Estimated by a model fitted to DFT

Lutetium substituting for indium next to a Ni_i interstitial in zinc-blende InP (F-43m) was studied in surrogate HSE06, where its binding energy (positive if they attract) (Lu_In(0) + Ni_i(+1) → Lu_In–Ni_i(+1)) equals 0.13 eV.

A La_Ga substitution beside beryllium at a gallium site in crystalline InGaZnO4, with Ga and Zn ordered in rows was studied in surrogate HSE06, where its binding energy (positive if they attract) (Be_Ga(0) + La_Ga(0) → Be_Ga–La_Ga(0)) equals 0.68 eV.

The nearest-neighbour pair of an interstitial F atom and substitutional Fe on the Hf site in monoclinic HfO2 was studied in surrogate HSE06, where its binding energy (attraction positive) for Fe_Hf(-1) + F_i(-1) → Fe_Hf–F_i(-2) equals -0.05 eV.

Within ML-HSE06, Zn replacing a Si atom beside a C atom occupying a Si site in α-quartz SiO2 is found to have a binding energy of the neutral pair of 1.32 eV.

Within surrogate HSE06, Be replacing an Al atom next to Zr substituting for Al in α-Al2O3 is found to have a binding energy (Fermi level at the valence band's top) of -0.31 eV.

Substitutional Ta on the La site directly beside a vacancy on the O sublattice in hexagonal La2O3 (P-3m1) was studied in estimated HSE06, where its energy gain upon Ta_La(+2) + v_O(+2) → Ta_La–v_O(+4) equals 0.17 eV.

Within ML-estimated HSE06, a Mn_i interstitial paired with a sodium atom at an interstitial site in diamond cubic Si (Fd-3m) is found to have an equilibrium binding energy at the valence band's top of -0.46 eV.

A B atom occupying a Cu site paired with an extra, interstitial H atom in cuprite Cu2O was studied in ML-estimated HSE06, where its binding energy (positive if they attract) (B_Cu(+1) + H_i(0) → B_Cu–H_i(+1)) equals 1.35 eV.

The Al_Sn-F_i pair in rutile SnO2 was studied in surrogate HSE06, where its complex binding energy with E_F at the valence band's top equals 0.65 eV.

Within ML-HSE06, one La atom in place of a host In atom directly beside N at a site normally held by O in bixbyite In2O3 (Ia-3) is found to have a E_B (neutral) of -0.16 eV.

Substitutional P on the Hf sublattice beside Al at a Hf site in Hf0.5Zr0.5O2 in hafnia's polar orthorhombic form, with Hf and Zr in alternate (001) planes was studied in surrogate HSE06, where its reaction energy gain for Al_Hf(-1) + P_Hf(+1) → Al_Hf–P_Hf(0) equals 0.71 eV.

Within estimated HSE06, an extra, interstitial Mn atom beside a Cu_i interstitial in 4H-SiC is found to have an energy gain upon Cu_i(+1) + Mn_i(+2) → Cu_i–Mn_i(+3) of -0.42 eV.

Se on P's site next to a vacancy of Ga in zinc-blende GaP (F-43m) was studied in surrogate HSE06, where its equilibrium binding energy at the valence band's top equals 0.58 eV.

Within ML-HSE06, the nearest-neighbour configuration of substitutional Sr on the Mo site and the N_S substitutional defect in molybdenite (MoS2) (P63/mmc) is found to have a complex binding energy for total charge -3 of -0.48 eV.

One Fe atom in an interstitial position as a nearest neighbour of W at a site normally held by Ge in rutile GeO2 was studied in estimated HSE06, where its complex binding energy with E_F at the conduction band's bottom equals 0.75 eV.

Mg on Ga's site next to interstitial Co in β-Ga2O3 was studied in estimated HSE06, where its stabilization energy of the pair in Mg_Ga(-1) + Co_i(+2) → Mg_Ga–Co_i(+1) equals 1.11 eV.

Within estimated HSE06, the nearest-neighbour configuration of one H atom in an interstitial position and the Sr-on-Ga substitution in wurtzite GaN is found to have a binding energy (Fermi level at mid-gap) of 1.46 eV.

Molybdenum on the zinc site next to a Be_i interstitial in cubic ZnTe was studied in ML-predicted HSE06, where its binding energy (positive if they attract) (between neutral defects) equals 0.48 eV.

Zn on the Si sublattice as a nearest neighbour of Se at a site normally held by O in hafnon, HfSiO4 was studied in ML-HSE06, where its binding energy of the -1 complex equals 1.9 eV.

A Fe_Zn substitution next to Mg in place of one Zn atom in zinc-blende ZnSe (F-43m) was studied in ML-predicted HSE06, where its binding energy (positive if they attract) (between neutral defects) equals 0.1 eV.

B at a site normally held by W and one Zn atom in place of a host W atom on neighbouring sites in 2H-WSe2 (P63/mmc) was studied in ML-HSE06, where its binding energy, neutral complex from neutral partners equals 0.74 eV.

The nearest-neighbour configuration of Br on the O sublattice and Sr on the Ti sublattice in rutile TiO2 was studied in estimated HSE06, where its charge-neutral pair binding energy equals 2.87 eV.

Within ML-HSE06, Sb substituting for Ge paired with a N interstitial in germanium is found to have a binding energy (positive if they attract) (between neutral defects) of 0.77 eV.

Within estimated HSE06 hybrid DFT, As on Si's site next to interstitial vanadium (V, which isn't a vacancy) in beta-Si3N4 (P63/m) is found to have a binding energy of the complex ((As<sub>Si</sub>–vanadium<sub>i</sub>) (q = -2) formed from As<sub>Si</sub> (q = -1) + vanadium<sub>i</sub> (q = -1), > 0 is attractive) of 2.15 eV.